# Values estimated by a neural network for materials that may not exist

At the ML-RPBE level, the ErCuSi (10-10) surface (space group P63/mmc, #194) shows a DFT-RPBE adsorption energy E_ads of N of -1.13 eV.
At the ML-RPBE level, the Ni4Pd8Ge11Si (1 0 0) surface (space group P1, #1) shows a DFT-RPBE adsorption energy E_ads of O of 0.35 eV.
At the ML model of the study of adsorption in HSE06 (starting from r2SCAN's structures) level, the Ir7C2 (0001) surface (space group P-3m1, #164) shows a HSE06 adsorption energy of O of 0.75 eV.
At the ML-RPBE level, the Mn4Co5Ge (5 1 0) surface (space group C2/m, #12) shows a DFT-RPBE adsorption energy E_ads of H of -0.73 eV.
According to ML-DFT-r2SCAN, the YSc3As4 (0 4 1) surface (space group Cmmm, #65) has a r²SCAN adsorption energy of NH3 of -0.88 eV.
At the ML-BEEF-vdW, on RPBE's structures level, a (1 1 1) slab of elemental tin (Sn) (space group Fm-3m, #225) shows a CO adsorption energy (BEEF-vdW) of -0.09 eV.
According to an ML model of the study of adsorption in HSE06 (starting from r2SCAN's structures), the (0001) surface of In3Ge2 (space group R-3m) has a HSE06 adsorption energy of O of 0.93 eV.
According to ML-RPBE, the Nb2AgN (0 1 0) surface (space group Cmcm, #63) has a DFT-RPBE adsorption energy E_ads of H of -0.25 eV.
According to ML-RPBE, the SrSnSe2 (20-25) surface (space group R-3m, #166) has a DFT-RPBE adsorption energy E_ads of O of 1.49 eV.
At the ML model of the study of adsorption in HSE06 (starting from r2SCAN's structures) level, the (11-1) surface of ZrSiC2 (space group P21/c) shows a HSE06 adsorption energy of S of -1.62 eV.
According to an ML model of the study of adsorption in HSE06 (starting from r2SCAN+rVV10's structures), the Ag2HgSiTe3Se (0 1 0) surface (space group Cm, #8) has a HSE06 adsorption energy of S of 0.22 eV.
According to an ML model of the study of adsorption in HSE06 (starting from r2SCAN's structures), the Pd5TeSe (2 0 1) surface (space group P4/mmm, #123) has a HSE06 adsorption energy of S of -0.76 eV.
According to ML-RPBE, the FeGa4 (1 0 0) surface (space group Im-3m, #229) has a DFT-RPBE adsorption energy E_ads of S of -1.17 eV.
At the ML-DFT-r2SCAN level, the (01-12) surface of La3Pt2 (space group R-3) shows a r²SCAN adsorption energy of OH of -2.58 eV.
According to ML-DFT-r2SCAN, a (1 1 2) slab of copper(I) antimonide (Cu3Sb) (space group Cmcm, #63) has a DFT-r2SCAN adsorption energy of atomic fluorine of -0.37 eV.
At the ML-RPBE level, the Ca3YRhO6 (01-12) surface (space group R-3c, #167) shows a DFT-RPBE adsorption energy E_ads of H of -0.45 eV.